Estimates, from a fitted model

Columns: ML-estimated bandgap [eV]; ML-estimated formation enthalpy [eV per atom]; ML-estimated bulk modulus [GPa]; ML-estimated thermal conductivity [W/(m K)]; ML-estimated static dielectric constant
EuHgPbS4 [Ama2], 1.7, -1.0, 45, 0.77, 21.6
K2Tb2Sb2Se9, 1.4, -1.1, 28, 0.79, 18.1
Co0.95Fe0.05HO2, 2.0, -1.3, 150, 8.2, 11.9
Zn0.3Cd0.7Te, 1.7, -0.52, 44, 2.57, 10.2
Ca0.98Pb0.02CuO2, 1.7, -2.0, 100, 6.0, 15.6
Ag6Zn3H4Te12, 0.8, -0.11, 31, 0.75, 12.7
Ga7Sb3P4, 1.5, -0.37, 75, 11.6, 13.6
KPd0.5Sn0.5I3, 1.1, -0.9, 15, 0.399, 11.3
CdSnHgSe4, 1.3, -0.45, 32, 0.84, 13.5
Cs2S0.4HgSe1.6, 2.7, -1.0, 15, 0.413, 8.1
CoBr, 2.2, -0.48, 23, 3.02, 7.4
K2Ti0.8Cu2P0.2S4, 2.0, -1.1, 35, 1.17, 9.7
Zn5Fe2Se8, 1.8, -0.67, 52, 2.99, 10.8
AgSc0.96Sn0.04O2, 4.0, -2.5, 140, 5.1, 12.2
AgPrS2O8, 5.1, -2.0, 66, 1.22, 10.3
Na0.5GePb1.75S3.97Se0.03, 2.0, -0.59, 32, 0.60, 35.3
PdSO [#61], 1.2, -0.54, 49, 18.5, 10.3
CdO2H0.096Li0.144, 2.9, -0.9, 100, 2.22, 12.7
Sr0.2K2Ba0.8Ta2O7, 3.7, -3.0, 100, 1.86, 42.0
Al0.95Ga0.05N, 5.9, -1.6, 210, 43.0, 9.1
NaCeTe3, 1.0, -1.2, 30, 0.86, 16.1
TmGaO3, 4.9, -3.1, 190, 7.3, 13.1
Cs3Sb1.81Bi0.19Br9, 2.5, -1.3, 13, 0.286, 13.1
MgAlSeAs, 2.8, -1.0, 61, 9.2, 8.9
Ba3Tb4Nb2O14, 3.7, -3.5, 130, 1.11, 28.0
Nd(CsS)3, 3.3, -1.7, 21, 0.61, 9.5
Ba2ZnGe2S7, 3.3, -1.3, 42, 1.15, 8.8
Ti0.95Sc0.05O2, 3.3, -3.3, 200, 5.4, 54
CuIr0.68Cr1.32S4, 0.73, -0.67, 100, 2.57, 12.6
Zn0.9Cd0.1S, 3.4, -1.0, 75, 6.6, 8.4
In0.53Ga0.37Al0.095Zn0.005As, 0.9, -0.35, 66, 4.98, 13.9
LiSCAs [#62], 2.8, -0.18, 18, 4.14, 7.7